Calculated results with some random noise added

| Compound | System | Method | Remark | Result |
|---|---|---|---|---|
| β-SiC | C vacancy and one B atom in place of a host Si atom side by side | approximate HSE06 | at or just beyond a band edge in HSE06 | position of the +1/0 level above the VBM 1.96 eV |
| α-Al2O3 | C_O-V_O pair | approximate HSE06 | C_O–v_O(+4) may not be converged | +4/+2 thermodynamic level (from VBM) 1.7 eV |